Learned estimates of DFT results for known or invented materials.

crystalline Ti on amorphous HfSiO4 was studied in ML-r2SCAN (remark: a learned potential made the glass), where its unrelaxed work of separation equals 3.61 J/m².
The (103) face of TiV2W3 (P4/mmm) was studied in ML-RPBE, where its adsorption energy of N by RPBE equals -2.44 eV.
Within ML-r2SCAN+rVV10, Ta(110) bonded to Ca-ended orthorhombic perovskite-structured CaZrO3(010) (remark: this method failed a lab check) is found to have a work of separation of 1.62 J/m².
Within ML-r2SCAN, VPtSn (F-43m) is found to have an electronic permittivity by r2SCAN of 24.8.
Ti12Cr7AsO37 (C2/m) was studied in ML-r2SCAN+U+rVV10, where its estimated band gap equals 0.00 eV.
the bct In(101)/hexagonal InGaO3(11-20) interface, coincidence cell 2 was studied in ML-r2SCAN+rVV10 (remark: this method failed a lab check), where its work of separation equals 1.21 J/m².
Within ML-r2SCAN+rVV10 with HSE06 band edges, the orthorhombic Pd3B(010)/α-Ge3N4(10-10) interface (remark: this method failed a lab check) is found to have an electron barrier of 2.20 eV.
Within ML-r2SCAN+rVV10, the (001) face of TiSn2 (P-42_1m) is found to have a work function of 4.19 eV.
Within ML-r2SCAN+rVV10 with HSE06 band edges, the cubic TiN(100)/rhombohedral perovskite CsGeI3(11-20) interface (remark: this method failed a lab check) is found to have an electron barrier of 0.13 eV.
Within ML-r2SCAN with HSE06 band edges, As on the Al site (AsAl) in AgAl3As2Se2 (P-4m2) (optimal growth conditions for forming the defect) (remark: further charges may be stable) is found to have a formation energy with Fermi level in mid gap of 1.49 eV.
amorphous (GeO2)0.84(ZrO2)0.09(TiO2)0.07 was studied in ML-r2SCAN+rVV10 (remark: a learned potential made the glass), where its density equals 3.75 g/cm³.
Within ML-HSE06 with spin–orbit coupling, AlAs0.0625Sb0.9375/In0.3125Al0.6875As0.5625Sb0.4375 on InP(001) (remark: this method failed a lab check) is found to have a hole barrier from the first layer into the second of 0.24 eV.
CaLaFeMoSe6 (Pc) was studied in ML-r2SCAN+U, with HSE06's ε∞, where its static permittivity equals 22.9.
amorphous As5Ge4Se91 was studied in ML-r2SCAN+rVV10 (remark: a learned potential made the glass), where its density equals 4.21 g/cm³.
Within ML-PBEsol+U, MnFe2Si3O9 (C2/c) (remark: without LO-TO splitting) is found to have a top optical phonon of 1067 cm-1.
Sn vacancy in Sn4TeSe3 (Pm) (in the growth that favours it most) was studied in ML-r2SCAN+rVV10 with HSE06 band edges (remark: further charges may be stable), where its formation energy with Fermi level in mid gap equals 0.23 eV.
Within ML-HSE06, Cu4SiGe2Bi2Se13 (Pmc2_1) is found to have an estimated band gap of 0.60 eV.
La4NbNiN4O2 (P4/nmm) was studied in ML-r2SCAN (remark: without LO-TO splitting), where its top optical phonon equals 672 cm-1.
Within ML-r2SCAN+rVV10, the (010) face of OsIr2 (Immm) is found to have a work function of 5.37 eV.
Within ML-r2SCAN, crystalline TaTi on amorphous Al2O3 (remark: a learned potential made the glass; this method failed a lab check) is found to have an effective work function of 3.81 eV.
Pd72CuHf23 (P1) was studied in ML-r2SCAN, where its estimated band gap equals 0.00 eV.
Be16V6OsRu (P2/m) was studied in ML-r2SCAN, where its plasma frequency equals 2.45 eV.
Within ML-r2SCAN+rVV10 with HSE06 band edges, P2/c GdTaO4(11-1) on R3m InGaZnO4(11-20) (remark: 4f levels left out) is found to have a valence offset (film less substrate) of -0.57 eV.
The (0001) surface of Mg3Ta2Mo2N7 (R-3m) was studied in ML-r2SCAN, where its work function equals 3.84 eV.
Within ML-r2SCAN, Ca2Zn3MoSi4 (P-4m2) is found to have a plasma frequency of 3.74 eV.
Within ML-r2SCAN+rVV10, ScCaSr (I4/mmm) is found to have an energy of formation of 0.13 eV/atom.
Within ML-r2SCAN+rVV10 with HSE06 band edges, monolayer GeS on VSe2 (remark: this method failed a lab check) is found to have an electron barrier of 1.90 eV.
Ga7BP8 (Cm) was studied in ML-r2SCAN, where its static permittivity equals 11.7.
Within ML-r2SCAN, a neutral Be vacancy in BeO (Pa-3) (Be-rich) is found to have a defect formation energy of 8.37 eV.
Na6CaHf2Cu7O14 (Cmc2_1) was studied in ML-HSE06, where its estimated band gap equals 0.93 eV.
The (110) face of LaYScZn (P4mm) was studied in ML-r2SCAN, where its work function equals 3.20 eV.
Within ML-HSE06, amorphous Se68S32 (at.%) (remark: a learned potential made the glass) is found to have an estimated gap without tail states of 2.52 eV.